Compound, Symmetry, Case, Functional, Remark, Result
(20-21) AlBaPd2 surface, #194, -, ML-RPBE, -, hydrogen adsorption energy calculated with the RPBE functional -0.35 eV
In0.4375Ga0.5625As0.875P0.125/MgS heterojunction on InP(110), -, -, ML-HSE06 + SOC, this method failed a lab check, CBO (MgS relative to In0.4375Ga0.5625As0.875P0.125) 1.01 eV
potassium perbromate, #62, -, ML-r²SCAN, -, "isotopically pure average lattice thermal conductivity at room temperature (r2SCAN, BTE) 0.70 W m⁻¹ K⁻¹"
CsLiGa2S2Cl4, P1, (1-20) surface, ML-r²SCAN, -, γ_surf 0.23 J m⁻²
"non-crystalline Ge–Si–As–P (37 at.% Ge, 31 at.% Si, 22 at.% As and 10 at.% P)", -, -, ML-r2SCAN+rVV10, a learned potential made the glass, mass density 4.29 g/cm3
Li2Nb3O3, R-3m, (10-11) surface, ML-r²SCAN, -, γ_surf 1.49 J m⁻²
Ba2CdK2O6Pb, #2, -, ML-r²SCAN, -, CBM effective mass 0.48 m0
InPt6Zr, P4/mmm, -, ML-r²SCAN, -, plasma energy 3.50 eV
non-crystalline TiHfSiOx (Ti:Hf:Si = 43:30:27), -, -, ML-r²SCAN, a learned potential made the glass, low-frequency dielectric constant 15.0
non-crystalline Si0.71Al0.22Ti0.07Ox, -, -, ML-r²SCAN, a learned potential made the glass, E_form -2.95 eV per atom
FeCo2S4, Fd-3m, "(111) surface, from the bulk band edges", ML-r²SCAN, -, ionization potential (IP) 5.59 eV
GaSb(110) (F-43m)/ZrS2(0001) (P-3m1) stack, -, -, ML-r2SCAN+rVV10 with HSE06 band edges, -, VBO (GaSb relative to ZrS2) 1.52 eV
Pd(100)/1L-SnS contact, -, -, ML-r2SCAN+rVV10, -, rigid work of separation 2.48 J m⁻²
O6P2Ra, #19, "neutral phosphorus-site vacancy, in the phosphorus-rich limit", ML-r²SCAN, -, E_f 10.88 eV
Cu2RhSc8, #12, -, ML-r²SCAN, -, predicted energy gap 0.00 eV
Y4TiTe6P2S8, P21/m, -, ML-r2SCAN+rVV10, -, effective mass of a hole (m*h) 0.92 m0
(21-31) AuNiRh2Sc4 surface, #166, -, ML-PBEsol, -, γ_surf 1.60 J m⁻²
Fm-3m Cu(111) on Fm-3m Li2S(111), -, -, ML-r2SCAN+rVV10 with HSE06 band edges, this method failed a lab check, Schottky barrier height for electrons 1.89 eV
GeIr6Rh5, #65, -, ML-r²SCAN, -, modulus of elasticity in shear 166 GPa
bilayer Hf2PSe2, -, -, ML-r2SCAN+rVV10, this method failed a lab check, W_sep 0.340 J m⁻²
(021) Fe2SeSnTe2 surface, #36, -, an ML model of the study of adsorption in HSE06+D4 (starting from r2SCAN+rVV10's structures), -, adsorption energy E_ads of CO calculated using HSE06 with the D4 dispersion correction -0.74 eV
non-crystalline Si0.59Bi0.41Ox, -, -, ML-r2SCAN with HSE06's shift, a learned potential made the glass; this method failed a lab check, predicted Tauc gap energy ET 4.27 eV
TiN(100)/1L-PdSe2 contact, -, -, ML-r2SCAN+rVV10, -, rigid work of separation 1.42 J m⁻²
Fe3LiNi3P3Si, #187, -, ML-r²SCAN, -, plasma energy 1.94 eV
TiS2/1L-WSSe (S side down) contact, -, -, ML-r2SCAN+rVV10 with HSE06 band edges, this method failed a lab check, Schottky barrier height for electrons 1.69 eV
Cr7O32Pb8Si, #1, -, ML-HSE06, -, electronic contribution to the dielectric constant 4.27
In0.8125Ga0.1875As0.5625P0.4375/Al0.5Ga0.5As0.625Sb0.375 on InP(110), -, -, ML-HSE06 + SOC, this method failed a lab check, CBO (Al0.5Ga0.5As0.625Sb0.375 relative to In0.8125Ga0.1875As0.5625P0.4375) 0.73 eV
Pt3Sn(111) on a La2SiO5(100) substrate, -, -, ML-r2SCAN+rVV10, this method failed a lab check, ideal work of separation 1.08 J m⁻²
CdS2Sr, #122, -, ML-r2SCAN+rVV10, -, effective mass of a hole (m*h) 1.25 m0
(001) Rb2Te3Th surface, #11, -, ML-r2SCAN+rVV10, -, ionization potential (IP) 2.89 eV
"non-crystalline In–N (88 at.% In and 12 at.% N, 2.383 g/cc)", -, -, ML-r2SCAN+rVV10, a learned potential made the glass, Young's modulus 60 GPa
Mg2ScTi2VN6, P3m1, (01-14) surface, ML-LDA, -, electron work function 3.50 eV